A fitted model's guesses for real and hypothetical materials (not calculations):

Task: estimate the ML-r²SCAN+U shifted to the HSE06 gap result for BaCeMnO4 (Pnma).
Answer: zero-frequency electronic birefringence Δn(0) 0.063

Q: What does ML-r²SCAN shifted to the HSE06 gap + SOC give for Y<sub>2</sub>TiO<sub>5</sub> (C2/c)?
A: The zero-frequency electronic birefringence Δn(0) is 0.061.

Q: What does ML-r²SCAN shifted to the HSE06 gap + SOC give for Mn5(PO4)3F (Pnnm)?
A: The zero-frequency electronic birefringence Δn(0) is 0.0125.

Q: What does ML-r²SCAN+U shifted to the HSE06 gap give for CuTa<sub>3</sub>(PO<sub>4</sub>)<sub>6</sub> (R3)?
A: The zero-frequency electronic birefringence Δn(0) is 0.0082.